Machine-learning estimates, not calculations

Formula & Space group & System & Method & Remark & Result \\
\hline
monoclinic HfO2 & P21/c & Cu_Hf-Lu_Hf complex & ML-HSE06 & shallow levels aren't counted & CBM-referenced depth of ε(0/-1) 4.81 eV \\
4H-SiC & P63mc & V_Si defect next to the Au-on-Si substitution & surrogate HSE06 & shallow levels aren't counted & -2/-3 transition level relative to the CBM (downward) 0.68 eV \\
bixbyite In2O3 & - & 1NN complex of the Be-on-In substitution with a single O interstitial & ML-estimated HSE06 & shallow levels aren't counted & E_C − ε(0/-1) 0.83 eV \\
monoclinic ZrO2 & - & complex of Si on the Zr site and a Ni interstitial & ML-estimated HSE06 & shallow levels aren't counted & transition level below conduction band (+2/+1) 3 eV \\